Estimated by a model fitted to DFT

Calculations on Pd16S7(110) on top of CaBr2(010) with ML-r2SCAN+rVV10 (remark: this method failed a lab check: work of separation) yield an interface separation energy of 0.7 J/m².
With ML-r2SCAN+rVV10, we obtain for MnIr(110) on top of CaSe(100) (remark: this method failed a lab check: work of separation) an interface separation energy of 1.4 J/m².
Calculations on PrCd(110) on top of Sn(100) with ML-r2SCAN+rVV10 yield an interface separation energy of 1.7 J/m².
Calculations on Sr3SnO(100) on top of Cs2TeCl6(110) with ML-r2SCAN+rVV10 (remark: this method failed a lab check: work of separation) yield an interface separation energy of 1.9 J/m².
With ML-r2SCAN+rVV10, we obtain for Fd-3m LaRh2(111) on P6/mmm LaZn5(0001) an interface separation energy of 3 J/m².
Calculations on Pm-3m YAg(100) on F-43m CdSe(110) with ML-r2SCAN+rVV10 (remark: this method failed a lab check: work of separation) yield an interface separation energy of 2.3 J/m².
With ML-r2SCAN+rVV10, we obtain for SmRh(100) on top of Mn2Au(001) an interface separation energy of 3.6 J/m².
With ML-r2SCAN+rVV10, we obtain for Fm-3m K2O(110) on P63mc ZnO(0001)A an interface separation energy of 1.5 J/m².
Calculations on Mo3Si(110) on top of MnF2(110) with ML-r2SCAN+rVV10 (remark: this method failed a lab check: work of separation) yield an interface separation energy of 1.6 J/m².
Calculations on Al(111) on top of Na2O(111) with ML-r2SCAN+rVV10 (remark: this method failed a lab check: a work of adhesion's change between two substrates) yield a work of interfacial separation per unit area of 0.4 J/m².
With ML-r2SCAN+rVV10, we obtain for Ir2P(111) on top of AuSn(0001) an interface separation energy of 2.3 J/m².
Calculations on Na(110) on top of Al2SiO5(001) with ML-r2SCAN+rVV10 (remark: this method failed a lab check: a work of adhesion's change between two substrates) yield a work of interfacial separation per unit area of 0.9 J/m².
Calculations on Mg(0001) on top of B13C2(0001) with ML-r2SCAN+rVV10 yield an interface separation energy of 2.5 J/m².
With ML-r2SCAN+rVV10, we obtain for GdTaO4(001) on top of NdGaO3(100) an interface separation energy of 2.1 J/m².
Calculations on Ta2Si(101) on top of OsP2(010) with ML-r2SCAN+rVV10 (remark: this method failed a lab check: work of separation) yield an interface separation energy of 3.4 J/m².
With ML-r2SCAN+rVV10, we obtain for LaCu2(10-11) on top of hexagonal MoS2(0001) (remark: this method failed a lab check: work of separation) an interface separation energy of 1.2 J/m².
With ML-r2SCAN+rVV10, we obtain for CuAl2(110) on top of hexagonal CdS(0001)A (remark: this method failed a lab check: work of separation) an interface separation energy of 1.3 J/m².
Calculations on P63/mmc WSe2(0001) on Fm-3m CdO(100) with ML-r2SCAN+rVV10 yield an interface separation energy of 0.5 J/m².
With ML-r2SCAN+rVV10, we obtain for Ba3SnO(100) on top of ZrGe(110) an interface separation energy of 1.6 J/m².
Calculations on LaZn5(10-10) on top of tetragonal BaTiO3(100) with ML-r2SCAN+rVV10 (remark: this method failed a lab check: work of separation) yield an interface separation energy of 2.4 J/m².
Calculations on Li(110) on top of PrMg2(100) with ML-r2SCAN+rVV10 yield an interface separation energy of 1.3 J/m².
Calculations on Ca(001) on TiSi2(001) (C54 structure) with ML-r2SCAN+rVV10 (remark: this method has passed no lab check, and failed one on pairs that react) yield a work of interfacial separation per unit area of 1.7 J/m².
With ML-r2SCAN+rVV10, we obtain for Hf(0001) on top of B-ended MgB2(10−14) (remark: this method has passed no lab check, and failed one on pairs that react) a work of interfacial separation per unit area of 3.5 J/m².
With ML-r2SCAN+rVV10, we obtain for La(001) on top of WSi2(101) (remark: this method has passed no lab check, and failed one on pairs that react) a work of interfacial separation per unit area of 3 J/m².